Learned estimates of DFT results for real and hypothetical materials (not calculations):

Within ML-r2SCAN, CoZn₆N₅ in No. 193 is found to have an elastic constant (C44) of 42 GPa. Y2Na2Te3Se in Cm (at 300 K) was studied in ML-r²SCAN+rVV10, where its median free path (heat carriers) equals 19 nm. Within ML-r2SCAN, AgZnAl4 in C2/m is found to have an elastic constant (C33) of 150 GPa. Within ML-r²SCANh, Hg₂CdS₃ in No. 43 is found to have a net magnetic moment of 0.00 μB/atom.